Estimated by a model fitted to DFT

| formula | space group | case | theory | remark | result |
|---|---|---|---|---|---|
| zincite (ZnO) | - | Cu–F defect pair (Cu_i–F_O) | ML-predicted HSE06 | - | complex binding energy (F_O^+ + Cu_i^2+ → (F_O–Cu_i)^3+, isolated defects minus complex) -1.08 eV |
| diamond (C) | - | Ni–Cu defect pair (Ni_i–Cu_i) | surrogate HSE06 | shallow levels aren't counted | charge-state transition level (+/0) under the CBM 2.69 eV |
| monoclinic HfO2 | - | Sn–Se defect pair (Sn_Hf–Se_O) | estimated HSE06 | - | complex binding energy (Se_O^8+ + Sn_Hf^0 → (Se_O–Sn_Hf)^8+, isolated defects minus complex) -0.03 eV |
| HfZrO4 | Pc | Sr on Hf's site next to interstitial Cr, an ordered alloy | ML-estimated HSE06 | shallow levels aren't counted | charge-state transition level (2−/3−) referenced to the VBM 5.17 eV |
| diamond-cubic Ge | Fd-3m, No. 227 | P–F defect pair (P_Ge–F_Ge) | surrogate HSE06 | - | complex binding energy (EF at the VBM, isolated defects minus complex) 0.46 eV |
| wurtzite BeO | - | N–vacancy defect pair (N_i–V_Be) | surrogate HSE06 | shallow levels aren't counted | charge-state transition level (0/−) referenced to the VBM 2.63 eV |
| 2H-MoS2 | P6_3/mmc, No. 194 | Zn–C defect pair (Zn_Mo–C_Mo) | ML-predicted HSE06 | shallow levels aren't counted | charge-state transition level (0/−) referenced to the VBM 0.34 eV |
| bixbyite In2O3 | Ia-3, No. 206 | W–Be defect pair (W_In–Be_In) | estimated HSE06 | - | complex binding energy (EF at the CBM, isolated defects minus complex) 1.45 eV |
| CuAu-I ordered InGaAs2 | - | Si–Li defect pair (Si_As–Li_Ga), ordered alloy structure | ML-HSE06 | shallow levels aren't counted | charge-state transition level (0/−) referenced to the VBM 0.2 eV |
| diamond-cubic Si | - | diffusion of the Sb_Si-V_Si complex, q=0 | ML-r²SCAN | - | migration barrier 1.28 eV |
| monoclinic ZrO2 | P21/c | C on Zr's site next to Hf on Zr's site | surrogate HSE06 | shallow levels aren't counted | charge-state transition level (+/0) referenced to the VBM 0.79 eV |
| wurtzite GaN | P63mc | As on Ga's site next to a vacancy of N | ML-estimated HSE06 | shallow levels aren't counted | charge-state transition level (0/−) referenced to the VBM 2.98 eV |
| InGaZnO4 | P2/m, No. 10 | Y–Ga defect pair (Y_In–Ga_Zn), ordered alloy structure | ML-estimated HSE06 | - | complex binding energy (Ga_Zn^+ + Y_In^0 → (Ga_Zn–Y_In)^+, isolated defects minus complex) 0.04 eV |
| wurtzite AlN | P63mc | La on Al's site next to a vacancy of N | estimated HSE06 | shallow levels aren't counted | charge-state transition level (−/2−) referenced to the VBM 5.26 eV |
| HfSiO4 | I4_1/amd, No. 141 | Ti–In defect pair (Ti_Hf–In_Si) | surrogate HSE06 | shallow levels aren't counted | charge-state transition level (+/0) referenced to the VBM 0.38 eV |
| ZrSiO4 | I41/amd | Al on Si's site next to Sn on Si's site | surrogate HSE06 | shallow levels aren't counted | charge-state transition level (+/0) referenced to the VBM 0.32 eV |
| 4H-SiC | P63mc | F on C's site next to S on Si's site | ML-predicted HSE06 | - | complex binding energy (F_C^+ + S_Si^+ → (F_C–S_Si)^2+, isolated defects minus complex) 1.54 eV |
| tetragonal SnO | - | Fe_i diffusion, q=+3 | surrogate HSE06 | - | migration barrier 0.71 eV |
| monoclinic Ga2O3 | - | Ti–Na defect pair (Ti_Ga–Na_Ga) | ML-predicted HSE06 | shallow levels aren't counted | charge-state transition level (0/−) referenced to the VBM 1 eV |
| corundum (Al2O3) | - | Cu–Be defect pair (Cu_i–Be_Al) | estimated HSE06 | - | complex binding energy (neutral defects, isolated defects minus complex) 7.64 eV |
| cubic Sc2O3 | Ia-3, No. 206 | Se–F defect pair (Se_O–F_O) | ML-estimated HSE06 | - | complex binding energy (F_O^- + Se_O^0 → (F_O–Se_O)^-, isolated defects minus complex) 0.7 eV |
| zinc-blende CdTe | F-43m | I on Te's site next to Mo on Cd's site | surrogate HSE06 | - | complex binding energy (neutral defects, isolated defects minus complex) 0.26 eV |
| zinc-blende AlAs | - | diffusion of the Li_Al-V_Al complex, q=-5 | ML-predicted r²SCAN | - | migration barrier 1.71 eV |
| quartz (SiO2) | P3_221, No. 154 | Li–K defect pair (Li_i–K_i) | ML-estimated HSE06 | - | complex binding energy (K_i^+ + Li_i^+ → (K_i–Li_i)^2+, isolated defects minus complex) -1.02 eV |
| zinc-blende ZnSe | - | W–Cl defect pair (W_Zn–Cl_Se) | ML-predicted HSE06 | - | complex binding energy (EF at the VBM, isolated defects minus complex) -0.76 eV |
| hexagonal La2O3 | - | Ta–Fe defect pair (Ta_La–Fe_La) | ML-HSE06 | - | complex binding energy (neutral defects, isolated defects minus complex) 2.28 eV |
| cubic BAs | F-43m | Na on B's site next to O on As's site | ML-predicted HSE06 | - | complex binding energy (Na_B^0 + O_As^+ → (Na_B–O_As)^+, isolated defects minus complex) 2.47 eV |
| zinc-blende GaAs | - | H–Ca defect pair (H_i–Ca_Ga) | estimated HSE06 | - | complex binding energy (neutral defects, isolated defects minus complex) 2.14 eV |
| fluorite-type CaF2 | - | Cr_i diffusion, q=+3 | ML-estimated r²SCAN | - | migration barrier 2.36 eV |
| rhombohedral LaAlO3 | R-3c, No. 167 | Fe–Si defect pair (Fe_i–Si_La) | ML-estimated HSE06 | - | complex binding energy (EF at the CBM, isolated defects minus complex) 1.64 eV |
| cuprite Cu2O | - | Sr_i diffusion, q=+2 | ML-estimated r²SCAN | - | migration barrier 0.44 eV |
| h-BN | - | Co–vacancy defect pair (Co_i–V_N) | ML-estimated HSE06 | shallow levels aren't counted | charge-state transition level (+/0) referenced to the VBM 3.25 eV |